formula, space group, case, method, remark, result
orthorhombic MnNi6OSn, Pmn21, -, ML-DFT-PBEsol, -, ΔEf -0.27 eV/atom
orthorhombic AsSi4Th5, Immm, -, ML-DFT-r2SCAN, -, predicted band-gap energy 0.00 eV
tetragonal Ga2N4SnZn, I-42m, -, ML-DFT-r2SCAN, -, ion-clamped dielectric constant (r²SCAN) 6.52
monoclinic CuHgRbSe2, P2/c, Se_Cu defect, ML-DFT-HSE06, further charges may be stable, (1-/0) charge transition level above the VBM 0.97 eV
rhombohedral Bi2Ca4Sb2Se3, R-3m, -, ML-DFT-r2SCAN, -, bulk modulus 41.7 GPa
tetragonal Ba4Se13V9Zn6, P42/nbc, -, ML-DFT-r2SCAN, -, average linear thermal expansion coefficient at room temperature 14.1 ×10⁻⁶ K⁻¹
amorphous La38Si35Sr18Y9 oxynitride with 15% N, -, -, an ML model of a learned potential, -, mass per unit volume 4.79 g/cm³
a-Se0.55Ge0.25W0.15P0.05, -, -, ML-DFT-r2SCAN, a learned potential made the glass, static dielectric constant ε0 12.4
"junction between In0.8125Ga0.1875As0.875Sb0.125 and Ga0.6875Al0.3125Sb, strained to In0.9375Al0.0625As (001)", -, -, ML-HSE06 + spin-orbit coupling, this method failed a lab check, valence band discontinuity ΔEv (positive if higher in In0.8125Ga0.1875As0.875Sb0.125) -0.37 eV
tetragonal Br48Cs16IK8Sb7, I4/m, -, ML-HSEsol, -, ΔEf -1.45 eV/atom
Ba2MgBiSb, Cmc21, "Pb on Bi's site, in the growth that favours it most", ML-r2SCAN+rVV10 with HSE06 band edges, further charges may be stable, defect formation energy with EF halfway between the VBM and CBM 0.49 eV
a-Te0.56Ge0.44, -, -, an ML model of a learned potential, -, mass per unit volume 5.47 g/cm³
orthorhombic As4Se3, Pnnm, "selenium hopping between interstitial positions, path: the easiest", ML-r2SCAN+rVV10 on a learned potential's paths, -, activation barrier for hopping 0.53 eV
Pd2Si–c-BN(110) interface, -, -, ML-r2SCAN with HSE06 band edges, this method failed a lab check, barrier height ΦBn 2.65 eV
ML PtTe2/Pt(110), -, -, ML-r2SCAN+rVV10, -, unrelaxed separation energy per unit area 2.17 J/m^2
TaSi2–4H-SiC(000-1) interface, -, -, ML-DFT-r2SCAN, -, interfacial energy 2.61 J/m^2
"Ta5B6–Si(001) interface, with S segregation", -, -, ML-r2SCAN with HSE06 band edges, this method failed a lab check, barrier height ΦBn 0.44 eV
La3PrCo2O9, P-3c1, -, ML-r2SCAN+rVV10, -, shear modulus G 79 GPa
CsIrTeO6, Imma, -, ML-DFT-r2SCAN, -, electron band mass 1.45 m_e
P63mc BeO(10-10) on Fm-3m PbS(110), -, -, ML-r2SCAN+rVV10, this method failed a lab check, interface separation energy 0.55 J/m^2
triclinic In2Se3TeZn, P1, Li_Zn defect, ML-DFT-HSE06, further charges may be stable, (1-/0) charge transition level above the VBM 0.12 eV
Zr3Fe on AlN(0001), -, -, ML-r2SCAN with HSE06 band edges, this method failed a lab check, barrier height ΦBn 2.73 eV
orthorhombic As8HgSn4Zn3, Ibam, -, ML-r2SCAN+rVV10, -, plasma frequency 0.81 eV
monoclinic Al4C4Hf6Ni3Tm, C2, "Hf–Ni antisite pair, charge: 0", ML-DFT-r2SCAN, -, energy required to interchange two atoms on nearby lattice sites 3.31 eV